Surrogate-model predictions

## α-MoB(001)/orthorhombic ScGe2(010) interface
ML-estimated r²SCAN+rVV10 results
separation work: 2.94 J/m^2

## tetragonal TiH2(101)/cubic DyH2(111) interface
ML-estimated r²SCAN+rVV10 results
separation work: 1.7 J/m^2

## hexagonal Cd(0001)/tetragonal NbAs(001) interface
ML-estimated r²SCAN+rVV10 results
separation work: 2.58 J/m^2

## Sb(0001) on HfC(110) (rock salt structure)
ML-estimated r²SCAN+rVV10 results
remark: this method has passed no lab check, and failed one on pairs that react
ideal work of separation (W_sep): 1.89 J/m^2

## orthorhombic Y3Ge4(001)/trigonal HfTe2(0001) interface
ML-estimated r²SCAN+rVV10 results
separation work: 0.91 J/m^2

## rhombohedral RbSmS2(0001)/rhombohedral Sb2Te2Se(0001) interface
ML-estimated r²SCAN+rVV10 results
separation work: 0.26 J/m^2

## cubic CoSi(100)/kesterite Cu2ZnGeTe4(001) interface
ML-estimated r²SCAN+rVV10 results
remark: this method failed a lab check: work of separation
separation work: 1.8 J/m^2

## tetragonal MoO2(001)/WC-type ZrTe(10-10) interface
ML-estimated r²SCAN+rVV10 results
separation work: 0.77 J/m^2

## α-CdP2(100)/wurtzite-derived Zn2PN3(100) interface
ML-estimated r²SCAN+rVV10 results
separation work: 1.01 J/m^2

## P-62m TaN(10-11) on P21/c TaON(100)
ML-estimated r²SCAN+rVV10 results
remark: this method failed a lab check: work of separation
separation work: 2.58 J/m^2

## cubic LaRu2(110)/marcasite-type NiSb2(010) interface
ML-estimated r²SCAN+rVV10 results
separation work: 2.77 J/m^2

## tetragonal CoPt(001)/cubic YSe(100) interface
ML-estimated r²SCAN+rVV10 results
separation work: 2.34 J/m^2

## hexagonal TaSi2(10-10)/cubic PbTe(110) interface
ML-estimated r²SCAN+rVV10 results
remark: this method failed a lab check: work of separation
separation work: 1.59 J/m^2

## orthorhombic Ir2Si(010)/tetragonal CaMoO4(001) interface
ML-estimated r²SCAN+rVV10 results
remark: this method failed a lab check: work of separation
separation work: 0.92 J/m^2

## orthorhombic TlF(100)/hexagonal AlN(11-20) interface
ML-estimated r²SCAN+rVV10 results
separation work: 0.62 J/m^2

## trigonal Ti3O(0001)/CsCl-type HoHg(100) interface
ML-estimated r²SCAN+rVV10 results
separation work: 3.33 J/m^2

## cubic HfRu(100)/cubic TbHg(100) interface
ML-estimated r²SCAN+rVV10 results
separation work: 3.66 J/m^2

## tetragonal Ta5Ge3(110)/chalcopyrite CaGeN2(110) interface
ML-estimated r²SCAN+rVV10 results
remark: this method failed a lab check: work of separation
separation work: 3.26 J/m^2

## Pnma Sb2S3(100) on F-43m BeTe(110)
ML-estimated r²SCAN+rVV10 results
separation work: 0.33 J/m^2

## rock-salt LaBi(100)/aragonite-type LaBO3(101) interface
ML-estimated r²SCAN+rVV10 results
remark: this method failed a lab check: work of separation
separation work: 0.66 J/m^2

## P4/mmm TiAlN2(001) [rock salt (100)] on R-3m TlBiS2(0001)
ML-estimated r²SCAN+rVV10 results
remark: this method failed a lab check: work of separation
separation work: 0.56 J/m^2

## hexagonal Nb3S4(10-10)/cubic V3Sb(110) interface
ML-estimated r²SCAN+rVV10 results
separation work: 3.42 J/m^2

## MAX-phase Ti2GaN(10-11)/hexagonal MgB2(10-11) interface
ML-estimated r²SCAN+rVV10 results
separation work: 2.85 J/m^2

## hexagonal Ti2AlC(0001)/cubic YbHg(110) interface
ML-estimated r²SCAN+rVV10 results
separation work: 2.78 J/m^2

## P63/mmc Ta4AlC3(0001) on F-43m CdTe(111)A
ML-estimated r²SCAN+rVV10 results
remark: this method failed a lab check: work of separation
separation work: 2.04 J/m^2

## film of Co(0001) on MoB2(01−12)
ML-estimated r²SCAN+rVV10 results
remark: this method has passed no lab check, and failed one on pairs that react
ideal work of separation (W_sep): 3.74 J/m^2

## bcc V(100)/cubic BaMoO3(100) interface
ML-estimated r²SCAN+rVV10 results
separation work: 3.95 J/m^2

## Fm-3m Pt(100) on P42/nmc ZrO2(100)
ML-estimated r²SCAN+rVV10 results
remark: this method failed a lab check: work of separation
separation work: 1.51 J/m^2

## cubic AcH2(111)/cubic LaPb3(111) interface
ML-estimated r²SCAN+rVV10 results
separation work: 1.31 J/m^2

## Fm-3m Ag(100) on Pnma Ca3SiO(001)
ML-estimated r²SCAN+rVV10 results
remark: this method failed a lab check: work of separation
separation work: 1.17 J/m^2

## TiSi2(010) (Fddd)/chalcopyrite MgGeAs2(110) interface
ML-estimated r²SCAN+rVV10 results
remark: this method failed a lab check: work of separation
separation work: 1.52 J/m^2

## P63/mmc Hf(10-10) on R-3 NiTiO3(10-11)
ML-estimated r²SCAN+rVV10 results
remark: this method failed a lab check: work of separation
separation work: 2.65 J/m^2